Predictions of a model fitted to DFT for real and hypothetical materials (not calculations):

Compound & Space group & Case & Theory & Remark & Result \\
\hline
Ta3Fe3BiSb2 & P3m1 & - & ML-r²SCANh & - & high-frequency dielectric constant ε$_∞$ 19.5 \\
Fm-3m HoTe(100) on C2/m In2Ge2O7(010), fit 3 & - & - & ML-r²SCAN+rVV10 with HSE06 band edges & this method failed a lab check; 4f levels left out & barrier height Φ$_{Bn}$ -0.13 eV \\
hexagonal BiO$_6$SiV & P$\bar{6}$c2, hexagonal & - & ML-r2SCAN & - & ε$_∞$ (r2SCAN) 5.92 \\
orthorhombic W$_2$ScGe & Amm2 & - & ML-r2SCAN & - & ΔE$_f$ -0.20 eV atom⁻¹ \\
cubic O$_7$Pt$_2$Y$_2$ & Fd$\bar{3}$m, cubic & substitutional Mg on the Y site (MgY) & an ML model of the study of a defect (r²SCAN+rVV10, against HSE06's band edges, with one trapped carrier's self-interaction removed) & further charges may be stable & ΔE$_f$ of the defect at midgap under optimal growth conditions for its formation 0.37 eV \\
hexagonal Ca$_3$Lu$_4$O$_9$ & P6$_3$22, hexagonal & (11$\bar{2}$0) surface & ML-r2SCAN & - & γ$_{surf}$ 1.18 J/m^2 \\
PbS (100)/ZnGeAs$_2$ (110) junction & - & - & ML-r²SCAN+rVV10 with HSE06 band edges & - & VBO (PbS relative to ZnGeAs$_2$) -0.12 eV \\
Mn & I-43m & dilute In solute & ML-r2SCAN & - & heat of solution with respect to the pure elemental solute -0.15 eV \\
monoclinic BiTl & P2$_1$/m, monoclinic & (011) surface & ML-RPBE & - & γ$_{surf}$ 0.09 J/m^2 \\
monoclinic FeSc$_3$V$_3$ & C2/m, monoclinic & - & ML-r2SCAN & - & intraband plasma frequency 1.69 eV \\
tetragonal GaSnZn$_2$ & I$\bar{4}$2d, tetragonal & (001) surface & ML-RPBE & - & H adsorption energy (RPBE) 0.22 eV \\
rhombohedral Gd$_2$LaNaS$_8$Sc$_2$ & R$\bar{3}$m, rhombohedral & - & ML-r2SCAN & - & static relative permittivity 14.9 \\
TiMoO3(SeO3)·H2O & P-1 & - & ML-r²SCAN+U & - & bulk modulus B$_0$ 46.8 GPa \\
Cr (110)/MgF$_2$ (100) stack & - & - & ML-r²SCAN+rVV10 & this method failed a lab check & W$_{sep}$ 0.69 J/m^2 \\
hexagonal NiSi$_2$Tb$_3$ & P6$_3$/mmc, hexagonal & (10$\bar{1}$0) surface & ML-r2SCAN & - & vacuum work function 2.83 eV \\
rhombohedral MoSb$_2$Se$_2$Te$_3$ & R3m, rhombohedral & - & ML-r²SCAN+rVV10 & - & effective mass of holes 0.56 m_0 \\
Ba3CeNiTe7S2 & P2 & - & ML-r²SCAN+rVV10 & without LO-TO splitting & ω$_{max}$(Γ) 307 cm-1 \\
a-Si–Al–Hf–O (13.4 at.% Si, 12 at.% Al, 9.9 at.% Hf and 64.7 at.% O) & - & - & ML-r²SCAN+rVV10 & a learned potential made the glass & formation energy per atom -3.24 eV atom⁻¹ \\
Ra2SrZrTi2MoO12 & I4/mmm & - & ML-r2SCAN & - & ε$_∞$ (r2SCAN) 5.77 \\
Cs3NaNp2Se6 & C2/m & - & ML-HSE06 & - & predicted VBM–CBM gap 2.13 eV \\
tetragonal CuPt$_5$Sb & P4/mmm, tetragonal & - & ML-r2SCAN & - & predicted VBM–CBM gap 0.00 eV \\
monoclinic Si$_2$Sr$_3$Zn & P2$_1$/c, monoclinic & - & ML-r2SCAN & - & CBM effective mass 0.98 m_0 \\
Hf2Be2In2O9 & C2 & W on Hf's site & ML-r²SCAN with HSE06 band edges & further charges may be stable & E(+1/0) - E$_{VBM}$ 3.74 eV \\
RuIn$_3$ (001) covered by MgAu (110) & - & - & ML-r²SCAN+rVV10 with HSE06 band edges & this method failed a lab check & barrier height Φ$_{Bn}$ 0.32 eV \\